A fitted model's guesses for materials that may not exist (not simulated directly)

Ag(001) bonded to berlinite-type GaPO4(01−12) by ML-r2SCAN+rVV10 (remark: this method failed a lab check) -> wetting angle 118 °